# Machine-learning estimates for possibly hypothetical materials (not first-principles results)

When the (100) surface of Rb3SrF5 (P4/mbm, tetragonal) is calculated with ML-r2SCAN+rVV10, the ionisation energy is 6.0 eV.
When Ba2Sr2Sn3Si5 (P-6m2) is calculated with ML-DFT (r2SCAN), the plasma energy ħω_p is 4.0 eV.
When the (101) surface of Ni5Sn3Ge6Rh10 (Pbam, orthorhombic) is calculated with ML-DFT (r2SCAN), the surface energy per unit area is 1.6 J m⁻².
When the (10-17) surface of Hf2CuN (R-3m, rhombohedral) is calculated with an ML model of the study of adsorption in HSE06+D4 (starting from r2SCAN's structures), the H adsorption energy (HSE06+D4) is -1.3 eV.
When a neutral vacant N site in Hf3RhN (Cmcm, orthorhombic) (N-rich) is calculated with ML-DFT (r2SCAN), the formation energy E_f is 4.5 eV.
When Nb3W (R-3m, rhombohedral) is calculated with ML-DFT-PBEsol, the modulus of rigidity is 44 GPa.
When LiGdMo2O8 (I-4) (at 300 K) is calculated with ML-DFT (r2SCAN), the phonon thermal conductivity of the isotopically pure crystal is 2.8 W/m·K.
We ran ML-DFT (r2SCAN) on amorphous Ti16.8Zr11.3Al6.2O65.6 (remark: a learned potential made the glass) and found that its static dielectric constant ε0 is 23.